Approximate values from a learned model for real and hypothetical materials (not calculations):

Task: estimate the ML-r2SCAN with HSE06 band edges result for VAu2 deposited on ZnO(000-1) (remark: this method failed a lab check).
Answer: Schottky barrier height for electrons 0.44 eV

Q: What does ML-r2SCAN with HSE06 band edges give for Lu deposited on ZnO(0001) (remark: this method failed a lab check)?
A: The Schottky barrier height for electrons is 0.14 eV.

Task: estimate the ML-r2SCAN with HSE06 band edges result for Zr3Si2 deposited on GaN(0001) (remark: this method failed a lab check).
Answer: Schottky barrier height for electrons 0.45 eV

Task: estimate the ML-r2SCAN with HSE06 band edges result for ScGe deposited on BAs(001) (remark: this method failed a lab check).
Answer: Schottky barrier height for electrons 1.01 eV

Task: estimate the ML-r2SCAN with HSE06 band edges result for Mo deposited on H-terminated diamond(111) (remark: this method failed a lab check).
Answer: Schottky barrier height for electrons 4.49 eV

Task: estimate the ML-r2SCAN with HSE06 band edges result for PtAl2 deposited on Ge(110) (remark: this method failed a lab check).
Answer: Schottky barrier height for electrons 0.65 eV

Task: estimate the ML-r2SCAN with HSE06 band edges result for Sc2Sb deposited on Si(001), with segregated In (remark: this method failed a lab check).
Answer: Schottky barrier height for electrons 0.18 eV

Task: estimate the ML-r2SCAN with HSE06 band edges result for Zr2Rh on AlP(001) (remark: this method failed a lab check).
Answer: Schottky barrier height for electrons 0.44 eV

Task: estimate the ML-r2SCAN with HSE06 band edges result for C49-TiSi2 on AlN(0001) (remark: this method failed a lab check).
Answer: Schottky barrier height for electrons 2.62 eV

Task: estimate the ML-r2SCAN with HSE06 band edges result for PdSb on 4H-SiC(0001) (remark: this method failed a lab check).
Answer: Schottky barrier height for electrons 1.44 eV

Q: What does ML-r2SCAN with HSE06 band edges give for Lu5Si3 deposited on Ge(110) (remark: this method failed a lab check)?
A: The Schottky barrier height for electrons is 0.47 eV.

Q: What does ML-r2SCAN with HSE06 band edges give for NbH2 deposited on GaAs(001) (remark: this method failed a lab check)?
A: The Schottky barrier height for electrons is 0.55 eV.

Task: estimate the ML-r2SCAN with HSE06 band edges result for Ti5Sn3 deposited on AlN(000-1) (remark: this method failed a lab check).
Answer: Schottky barrier height for electrons 2.45 eV

Q: What does ML-r2SCAN with HSE06 band edges give for YIr2 deposited on diamond(111) (remark: this method failed a lab check)?
A: The Schottky barrier height for electrons is 4.08 eV.

Q: What does ML-r2SCAN with HSE06 band edges give for YCu2 deposited on Ge(001) (remark: this method failed a lab check)?
A: The Schottky barrier height for electrons is 0.25 eV.

Q: What does ML-r2SCAN with HSE06 band edges give for InBi on CdS(000-1) (remark: this method failed a lab check)?
A: The Schottky barrier height for electrons is 0.46 eV.

Q: What does ML-r2SCAN with HSE06 band edges give for Ni4B3 deposited on InP(110) (remark: this method failed a lab check)?
A: The Schottky barrier height for electrons is 0.24 eV.

Q: What does ML-r2SCAN with HSE06 band edges give for AuSn deposited on GaN(10-10) (remark: this method failed a lab check)?
A: The Schottky barrier height for electrons is 1.02 eV.

Task: estimate the ML-r2SCAN with HSE06 band edges result for CrP2 on 4H-SiC(0001) (remark: this method failed a lab check).
Answer: Schottky barrier height for electrons 0.84 eV

Q: What does ML-r2SCAN with HSE06 band edges give for ZrBi deposited on InGaP2(001) (remark: this method failed a lab check)?
A: The Schottky barrier height for electrons is 0.65 eV.

Q: What does ML-r2SCAN with HSE06 band edges give for Ta2AlC deposited on β-Ga2O3(-201) (remark: this method failed a lab check)?
A: The Schottky barrier height for electrons is -0.28 eV.

Q: What does ML-r2SCAN with HSE06 band edges give for ErAs deposited on c-BN(001) (remark: this method failed a lab check; 4f levels left out)?
A: The Schottky barrier height for electrons is 3.68 eV.

Task: estimate the ML-r2SCAN with HSE06 band edges result for Hf2Au deposited on 4H-SiC(000-1) (remark: this method failed a lab check).
Answer: Schottky barrier height for electrons 1.06 eV

Q: What does ML-r2SCAN with HSE06 band edges give for ErGa2 on N-terminated diamond(110) (remark: this method failed a lab check; 4f levels left out)?
A: The Schottky barrier height for electrons is 2.63 eV.